Predictions of a model fitted to DFT for materials that may not exist (not simulated directly).

crystal & method & remark & result \\
\hline
amorphous La68Si23Ti9 oxide & ML-HSE & a learned potential made the glass & predicted bandgap with tail states 5.05 eV \\
Ga–Ge–Te–S glass (12 at.% Ga, 7 at.% Ge, 29 at.% Te and 52 at.% S) & ML-HSE & a learned potential made the glass & predicted Eg excluding tail states 1.64 eV \\
Ge–As–Te–S glass (21 at.% Ge, 38 at.% As, 29 at.% Te and 12 at.% S) & ML-HSE & a learned potential made the glass & predicted Eg excluding tail states 1.54 eV \\
Ta0.44Si0.36Y0.2Ox glass & ML-r²SCAN & a learned potential made the glass & predicted bandgap with tail states 3.93 eV \\
amorphous Si79La21 oxynitride with 17% N & ML-HSE & a learned potential made the glass & predicted bandgap with tail states 4.75 eV \\
Ga–Ge–As–Se glass (4 at.% Ga, 19 at.% Ge, 20 at.% As and 57 at.% Se) & ML-r²SCAN+D3 & a learned potential made the glass & predicted Eg excluding tail states 1.65 eV \\
Ge0.53Al0.47Ox glass & ML-r²SCAN & a learned potential made the glass & predicted bandgap with tail states 3.66 eV \\
amorphous Sb87Y13 oxide & ML-HSE & a learned potential made the glass & predicted bandgap with tail states 3.55 eV \\
Al-Si-O-N glass (cation ratio Al:Si = 61:39, N/(N+O) = 0.05) & ML-HSE & a learned potential made the glass & predicted bandgap with tail states 4.95 eV \\
Si-Ti-Al-O-N glass (cation ratio Si:Ti:Al = 72:16:12, N/(N+O) = 0.22) & ML-HSE & a learned potential made the glass & predicted bandgap with tail states 3.30 eV \\
Y-Si-O-N glass (cation ratio Y:Si = 74:26, N/(N+O) = 0.29) & ML-HSE & a learned potential made the glass & predicted bandgap with tail states 3.89 eV \\
Ge–Te–Se glass (14 at.% Ge, 37 at.% Te and 49 at.% Se) & ML-HSE & a learned potential made the glass & predicted Eg excluding tail states 1.69 eV \\
Sb–S glass (65 at.% Sb and 35 at.% S) & ML-HSE & a learned potential made the glass & predicted Eg excluding tail states 1.42 eV \\
Si–Te–Se glass (11 at.% Si, 79 at.% Te and 10 at.% Se) & ML-HSE & a learned potential made the glass & predicted Eg excluding tail states 1.36 eV \\
Si–As–Se glass (39 at.% Si, 11 at.% As and 50 at.% Se) & ML-HSE & a learned potential made the glass & predicted Eg excluding tail states 2.54 eV \\
MgScOx glass (Mg:Sc = 85:15) & ML-r²SCAN & a learned potential made the glass & predicted bandgap with tail states 3.48 eV \\
Al0.68Si0.23Ti0.09Ox glass & ML-HSE & a learned potential made the glass & predicted bandgap with tail states 4.54 eV \\
Si–As–Te glass (13 at.% Si, 51 at.% As and 36 at.% Te) & ML-HSE & a learned potential made the glass & predicted Eg excluding tail states 1.56 eV \\
Si0.53Ta0.47Ox glass & ML-r²SCAN & a learned potential made the glass & predicted bandgap with tail states 4.01 eV \\
amorphous Si58Sc42 oxide & ML-HSE & a learned potential made the glass & predicted bandgap with tail states 5.59 eV \\
amorphous Al80Mg9Ta6Si5 oxide & ML-HSE & a learned potential made the glass & predicted bandgap with tail states 5.23 eV \\
SiLaOx glass (Si:La = 84:16) & ML-HSE & a learned potential made the glass & predicted bandgap with tail states 5.88 eV \\
amorphous La50Si37Mg13 oxynitride with 25% N & ML-r²SCAN & a learned potential made the glass & predicted bandgap with tail states 3.12 eV \\
Y0.71Si0.15Ba0.14Ox glass & ML-HSE & a learned potential made the glass & predicted bandgap with tail states 4.94 eV \\
Ga–Sb–S glass (9 at.% Ga, 31 at.% Sb and 60 at.% S) & ML-r²SCAN+D3 & a learned potential made the glass & predicted Eg excluding tail states 1.73 eV \\
Ga–As–Sb–Se glass (27 at.% Ga, 12 at.% As, 22 at.% Sb and 39 at.% Se) & ML-r²SCAN+D3 & a learned potential made the glass & predicted Eg excluding tail states 1.50 eV \\
Ge–Si–As–S glass (5 at.% Ge, 10 at.% Si, 21 at.% As and 64 at.% S) & ML-HSE & a learned potential made the glass & predicted Eg excluding tail states 3.05 eV \\
Al0.53Si0.32Mg0.15Ox glass & ML-r²SCAN & a learned potential made the glass & predicted bandgap with tail states 4.25 eV \\
amorphous Si64Al31Ti5 oxide & ML-r²SCAN & a learned potential made the glass & predicted bandgap with tail states 3.40 eV \\
Mg0.66Al0.26Sc0.08Ox glass & ML-r²SCAN & a learned potential made the glass & predicted bandgap with tail states 3.59 eV \\
amorphous As28Se64Te8 & ML-r²SCAN+D3 & a learned potential made the glass & predicted Eg excluding tail states 1.51 eV \\
amorphous Ge94Ti6 oxide & ML-r²SCAN & a learned potential made the glass & predicted bandgap with tail states 3.80 eV \\